Approximate values from a learned model for real and hypothetical materials (not first-principles results)

ML-r²SCAN predicts that Ba$_{2}$H$_{2}$Ga (P4/mbm, tetragonal) has an ω$_{p}$ of 2.68 eV.